ML-GGA-PBEsol predicts that the (001) orthorhombic Ba$_2$ThZrN$_4$ surface (Pbcn) has an ionisation energy of 1.92 eV.

ML-r2SCAN+rVV10 gives the (100) surface of Mg11Zn2Te4As2P4 (P21) an ionisation energy of 5.44 eV.

ML-r2SCAN+rVV10 gives the (11$\bar{2}$8) hexagonal MgTe surface (P6$_3$/mmc) an ionisation energy of 5.25 eV.

ML-r2SCAN+rVV10 gives the (001) triclinic CdF$_2$Cl$_3$ surface (P$\bar{1}$) an ionisation energy of 7.29 eV.

ML-r2SCAN+rVV10 gives the (10$\bar{1}$3) trigonal MgCd$_3$Sb$_8$Si$_2$Br$_{16}$ surface (P$\bar{3}$m1) an ionisation energy of 5.35 eV.

ML-r²SCAN predicts that the (001) orthorhombic Y$_2$CeS$_5$ surface (Pnma) has an ionisation energy of 6.32 eV.

ML-r²SCAN predicts that the (10-10) surface of AlN (P63mc) has an ionisation energy of 5.63 eV.

ML-r²SCAN predicts that the (110) orthorhombic Mg$_2$GaVN$_4$ surface (Pmn2$_1$) has an ionisation energy of 4.73 eV.

ML-r²SCAN predicts that the (110) tetragonal Al$_2$PoSe$_2$ surface (I4$_1$md) has an ionisation energy of 5.51 eV.

ML-r²SCAN gives the (102) surface of AlIn3Ga4As8 (I-42m) an ionisation energy of 5.22 eV.

ML-r2SCAN+U predicts that the (100) monoclinic ZrTi$_2$V$_2$SnO$_{12}$ surface (P2/c) has an ionisation energy of 6.06 eV.

ML-r2SCAN+U gives the (101) monoclinic Sr$_3$Dy$_2$P$_4$ surface (C2/c) (remark: 4f levels left out) an ionisation energy of 3.60 eV.

ML-r2SCAN+rVV10 gives the (100) monoclinic LiTiO$_3$·H$_2$O surface (P2$_1$/m) an ionisation energy of 5.85 eV.

ML-r²SCAN predicts that the (100) monoclinic Li$_4$Sr$_3$Ge$_2$N$_6$ surface (C2/m) has an ionisation energy of 2.59 eV.

ML-r2SCAN+rVV10 gives the (011) orthorhombic In$_4$Se$_5$S surface (Imma) an ionisation energy of 6.12 eV.

ML-r²SCAN gives the (11$\bar{1}$) triclinic K$_2$U$_3$Te$_4$O$_{18}$ surface (P$\bar{1}$) an ionisation energy of 6.32 eV.

ML-r2SCAN+rVV10 predicts that the (0001) trigonal BaSr$_2$Mg$_6$N$_6$ surface (P$\bar{3}$1m) has an ionisation energy of 2.34 eV.

ML-r2SCAN+D4 predicts that the (011) triclinic AuSCl surface (P$\bar{1}$) has an ionisation energy of 6.75 eV.

ML-r2SCAN+U gives the (10-14) surface of CaZnO2 (R-3m) an ionisation energy of 4.68 eV.

ML-r²SCAN gives the (31$\bar{1}$) monoclinic Ba$_2$Si$_3$S$_8$ surface (C2/m) an ionisation energy of 5.68 eV.

ML-r²SCAN predicts that the (10$\bar{1}$1) hexagonal LiSrP surface (P6$_3$/mmc) has an ionisation energy of 2.70 eV.

ML-r2SCAN+rVV10 predicts that the (11$\bar{1}$) monoclinic Ag$_2$PdPt$_3$S$_8$ surface (P2/m) has an ionisation energy of 5.52 eV.

ML-r²SCAN gives the (31$\bar{1}$) monoclinic Ba$_2$Pb$_3$O$_8$ surface (C2/m) an ionisation energy of 6.01 eV.

ML-r²SCAN gives the (001) monoclinic Hg$_2$FeTe$_4$ surface (P2$_1$/c) an ionisation energy of 4.91 eV.